Surrogate-model predictions

With surrogate r2SCAN+rVV10, we obtain for V₂AlC(0001)/K₂PtCl₄(001) (remark: this method failed a lab check: work of separation) a work of separation of 0.31 J/m².

Calculations on Pmmn TaNi3(001) on Pnma Ni3B(010) with surrogate r2SCAN+rVV10 yield a work of separation of 5.33 J/m².